Values estimated by a neural network:

TlAlGeS3 [P21/m], P on S's site, in the growth that favours it most
functional: ML-r2SCAN with HSE06 band edges
remark: further charges may be stable
energy of defect formation with the Fermi level at the gap centre: 0.25 eV

orthorhombic GeAsSe (001) deposited on cubic BaSnO3 (100)
functional: ML-r2SCAN+rVV10
remark: this method failed a lab check
work of interfacial separation: 0.50 J m-2

BaLa3Al4O12 [No. 123], neutral missing O atom (v(O)), oxygen chemical potential at its upper limit
functional: ML-r2SCANh
formation energy E_f: 0.06 eV

Cs2Ca2Ge6PdSe10 [No. 1], neutral missing Se atom (v(Se)), selenium chemical potential at its upper limit
functional: ML-r²SCAN
formation energy E_f: 1.70 eV

CaSiP2 [No. 52]
functional: ML-HSE06 with spin-orbit coupling where it matters, averaged at 300 K, over all directions
average effective mass of holes with the HSE06 hybrid functional: 0.65 m_e

Pb3InTe4 [Pm-3m]
functional: ML-HSE06
predicted band gap: 0.00 eV

Be2GeTe3 [R3m]
functional: ML-r²SCAN
ion-clamped dielectric constant (r²SCAN): 12.1

largely disordered Cu3Ba on amorphous Al2O3 with 7 O/nm² between them
functional: ML-r²SCAN
remark: a learned potential made the glass
work of separation with slabs frozen at the interface geometry: 2.32 J m-2

orthorhombic BaSi2O5 (100) on cubic MgSe (100), fit 2
functional: ML-r2SCAN+rVV10 with HSE06 band edges
barrier height for holes going from BaSi2O5 to MgSe: -2.71 eV

junction between In0.0625Al0.75Ga0.1875N and In0.125Al0.625Ga0.25N on a (0001) GaN substrate
functional: ML-HSE06 + spin-orbit coupling
remark: this method failed a lab check
barrier height for holes going from In0.0625Al0.75Ga0.1875N to In0.125Al0.625Ga0.25N: -0.16 eV

Cu (111)/single-layer PdSe2 junction
functional: ML-r2SCAN+rVV10 with HSE06 band edges
remark: this method failed a lab check
n-type barrier height: 0.91 eV

La6Y2Mg9Zn8Ag6 [No. 148]
functional: ML-r²SCAN
ħω_p: 2.42 eV

ScVCuHgO6 [P-1]
functional: ML-r²SCAN
predicted band gap: 1.45 eV

AlSiSe3 homobilayer
functional: ML-r2SCAN+rVV10
remark: this method failed a lab check
interlayer separation energy: 0.246 J m-2

ordered Sb2Te1.5S1.5 [No. 160], Te-site Se (Se(Te)), Δμ at the growth limit of lowest defect ΔH_f
functional: ML-r2SCAN with HSE06 band edges
remark: further charges may be stable
energy of defect formation with the Fermi level at the gap centre: 0.06 eV

Ca2AlRuO6 [No. 12]
functional: ML-HSE06
electronic part of the relative permittivity (ε_el): 5.18